{"compound": "YZn₁₂/Si (111) stack, with interfacial Pt", "method": "ML-r²SCAN with HSE06 band edges", "remark": "this method failed a lab check", "n-SBH [eV]": 0.50}
{"compound": "MgZr₁₂Ta₃", "space_group": "P4/mmm, No. 123", "method": "ML-DFT-r2SCAN", "estimated energy band gap [eV]": 0.00}
{"compound": "AlSb/AlSb₀.₅₆₂₅As₀.₄₃₇₅ interface on InAs(001)", "method": "ML-HSE06 + SOC", "remark": "this method failed a lab check", "E_c(AlAs₀.₄₃₇₅Sb₀.₅₆₂₅) - E_c(AlSb) [eV]": -0.27}
{"compound": "Rb₂NaPuO₄", "space_group": "P2/m, No. 10", "system": "Hᵢ", "method": "an ML model of the study of a defect (r²SCAN, against HSE06's band edges)", "remark": "further charges may be stable", "defect formation energy for a midgap Fermi level, minimized over the allowed atomic chemical potentials [eV]": 0.47}
{"compound": "nickel(II) metavanadate", "space_group": "Pbcn, No. 60", "method": "ML-DFT-HSE06", "ε_∞": 6.26}
{"compound": "TaV2N3", "space_group": "Immm", "system": "(112) surface", "method": "ML-DFT-r2SCAN", "electron work function [eV]": 3.53}
{"compound": "Cd0.4375Mg0.5625S0.9375Se0.0625/MgS on ZnSe(001)", "method": "ML-HSE06 + SOC", "remark": "this method failed a lab check", "E_c(MgS) - E_c(Cd₀.₄₃₇₅Mg₀.₅₆₂₅S₀.₉₃₇₅Se₀.₀₆₂₅) [eV]": 0.80}
{"compound": "glassy GeSbTe (atomic ratio Ge:Sb:Te = 29:48:23)", "method": "ML-r²SCAN+rVV10", "remark": "a learned potential made the glass", "density ρ [g cm⁻³]": 5.86}
{"compound": "glassy Al–Si–Mg–Ti–O (18.1 at.% Al, 9.6 at.% Si, 6.6 at.% Mg, 4.2 at.% Ti and 61.5 at.% O)", "method": "an ML model of a learned potential", "density ρ [g cm⁻³]": 2.78}
{"compound": "YGa on AlN(0001)", "method": "ML-DFT-r2SCAN", "energy per unit interface area [J m⁻²]": 1.57}
{"compound": "Au (100)–1L-HfSe₂ interface", "method": "ML-r²SCAN+rVV10", "work per unit area to rigidly separate the interface [J m⁻²]": 0.66}
{"compound": "Zn5H7CN2O2", "space_group": "Cm", "method": "ML-DFT-HSE06", "estimated energy band gap [eV]": 3.11}